Q: What does ML-r2SCAN and r2SCAN+rVV10 give for ZnMn3Te4 [I-42m]?
A: The electronic permittivity is 6.83.

Task: estimate the ML model of the study of adsorption in HSE06 (starting from r2SCAN's structures) result for the (111) surface of CaYCo2C2 [No. 115].
Answer: adsorption energy of OH by HSE06 -1.95 eV

Q: What does ML-DFT-HSE06 give for the (01-15) surface of CuAlO2 [R-3m] (from the bulk band edges)?
A: The ionization potential is 5.36 eV.

Q: What does ML-r2SCAN+rVV10 with HSE06 band edges give for N on Te's site in Ag2AlGaTe4 [I-4] (remark: further charges may be stable)?
A: The transition level above valence band (0/-1) is 0.02 eV.

Task: estimate the ML-DFT-r2SCAN result for Ca2Ru7O18 [P-1].
Answer: energy of formation -1.45 eV per atom

Q: What does ML-HSE06 + SOC give for the InxGa1−xN (x = 0.0625)/MgxZn1−xO (x = 0.0625) heterojunction, strained to ZnO (0001) (remark: this method failed a lab check)?
A: The hole barrier from the first layer into the second is 0.04 eV.

Q: What does ML-DFT-r2SCAN give for Sr18Bi11O44(PO4) [No. 1]?
A: The shear modulus is 31.2 GPa.

Q: What does ML-r2SCAN+rVV10 give for the (011) surface of CsTaPS6 [P21/c]?
A: The ionization potential is 4.96 eV.

Task: estimate the ML-DFT-r2SCAN result for Sc3Co6Si2 [No. 229].
Answer: shear modulus 80 GPa

Q: What does ML-HSE06 + SOC give for the Si1−xGex (x = 0.28125)/Si1−xGex (x = 0.25) heterojunction, strained to Si0.5Ge0.5 (001) (remark: this method failed a lab check)?
A: The electron barrier from the first layer into the second is -0.03 eV.

Q: What does ML-DFT-r2SCAN give for Al-Si-La-Y-O glass (cation ratio Al:Si:La:Y = 29:28:23:20) (remark: a learned potential made the glass)?
A: The estimated gap with tail states is 4.43 eV.

Task: estimate the ML-DFT-r2SCAN result for TlMg7ScSi7F48 [P1].
Answer: electronic permittivity 1.96

Task: estimate the ML model of a dielectric-dependent hybrid + SOC result for the lead hafnate/barium zirconate heterojunction, strained to LaScO3 (001) (remark: this method failed a lab check).
Answer: hole barrier from the first layer into the second 1.15 eV

Q: What does ML-DFT-HSE06 give for SrZrF6 [No. 1]?
A: The estimated band gap is 8.81 eV.

Q: What does ML-r2SCAN+rVV10 with HSE06 band edges give for palladium(001) on Al-terminated γ-LiAlO2-type lithium aluminate (101)?
A: The electron barrier is 3.73 eV.

Task: estimate the ML-r2SCAN+rVV10 with HSE06 band edges result for the antifluorite potassium sulfide (110)/tetragonal tin dioxide (100) heterointerface.
Answer: valence offset (film less substrate) 1.68 eV

Task: estimate the ML-DFT-HSE06 result for a sulfur-on-gold antisite defect (S_{Au}) in TlAuS [No. 64] (remark: further charges may be stable).
Answer: transition level above valence band (+1/0) 0.49 eV

Q: What does ML-r2SCAN, quasi-harmonic to first order give for Sc3As [No. 86]?
A: The mean linear thermal expansion at 300 K by r2SCAN is 11.0 10⁻⁶/K.

Q: What does ML-r2SCAN+U give for La2Y2TlCuO8 [No. 2] (T = 300 K)?
A: The isotopically pure lattice thermal conductivity is 3.22 W/(m K).

Q: What does an ML model of a learned potential give for gallium-arsenic-selenium glass (7 at.% Ga, 21 at.% As and 72 at.% Se)?
A: The density is 4.29 g/cm³.

Task: estimate the ML-HSE06 + SOC result for the InxAl1−xAs (x = 0.0625)/gallium arsenide heterojunction, strained to Al0.125Ga0.875P (001) (remark: this method failed a lab check).
Answer: hole barrier from the first layer into the second -0.52 eV

Q: What does ML-r2SCAN+rVV10 with HSE06 band edges give for the gallium(II) sulfide monolayer/nickel disilicide (111) interface (remark: this method failed a lab check)?
A: The electron barrier is 0.97 eV.

Q: What does ML-DFT-r2SCAN give for a crystalline TaAlN2 electrode on amorphous zirconia, interfacial oxygen 7 nm⁻² (remark: a learned potential made the glass)?
A: The unrelaxed work of separation is 4.97 J/m².

Task: estimate the ML-DFT-r2SCAN result for the (10-10) surface of Sr3RhPt2Ag3 [No. 189].
Answer: surface energy 0.87 J/m²